Si in dilute solid solution in Sb in R-3m was studied in ML-r²SCAN+rVV10, where its enthalpy of solution from the pure element equals 0.69 eV.

ordered Na0.5Li0.5NbSe2 in P-3m1 was studied in ML-DFT-r2SCAN, where its effective mass of electrons equals 0.63 m_e.

Within an ML model of a dielectric-dependent hybrid + spin-orbit coupling, the BiScO3–Sr0.5Ca0.5ZrO3 heterointerface, (001) orientation, at the in-plane lattice constant of SrTiO3 (remark: this method failed a lab check) is found to have a valence band offset E_v(BiScO3) − E_v(Sr0.5Ca0.5ZrO3) of 1.40 eV.

CrB on CdSe(000-1) was studied in ML-r²SCAN with HSE06 band edges (remark: this method failed a lab check), where its E_c − E_F at the interface equals 0.00 eV.